Rough figures, taken from calculations and perturbed at random

With approximate HSE06, we obtain for the Al-on-Si substitution as a nearest neighbour of F at an interstitial site in silicon a charge-neutral pair binding energy of 2.83 eV.

Calculations on the Ti_Mg-V_O pair in rock-salt MgO with approximate HSE06 yield a fixed-charge binding energy (q = +2) of -0.29 eV.

Calculations on the Ga_Al-Mg_Al pair in α-Al2O3 (R-3c) with approximate HSE06 yield a binding energy (positive if they attract) (Ga_Al(0) + Mg_Al(0) → Ga_Al–Mg_Al(0)) of 0.13 eV.

With approximate HSE06, we obtain for the B_Si-C_Si complex in β-Si3N4 (remark: some electrons of B_Si–C_Si(-4) may be the host's own; B_Si–C_Si(-4) may not be converged) a defect-pair binding energy for B_Si(-1) + C_Si(-3) → B_Si–C_Si(-4) of -0.95 eV.

Calculations on Hf on Al's site next to a vacancy of Al in wurtzite AlN with approximate HSE06 (remark: v_Al can rearrange into a lower defect) yield a binding energy (positive if they attract) (Hf_Al(+1) + v_Al(-2) → Hf_Al–v_Al(-1)) of 1.97 eV.

With approximate HSE06, we obtain for S occupying one Ge site and interstitial F on neighbouring sites in alpha-Ge an energy gain upon S_Ge(+2) + F_i(-1) → S_Ge–F_i(+1) of 1.42 eV.

With approximate HSE06, we obtain for a complex of P at a Si site and the C vacancy in 3C-SiC (F-43m) a neutral complex dissociation energy of 1.74 eV.

With approximate HSE06, we obtain for the V_O-H_i pair in wurtzite ZnO (remark: the atom fills the vacancy) a binding energy at E_F = the conduction band's bottom of 1.06 eV.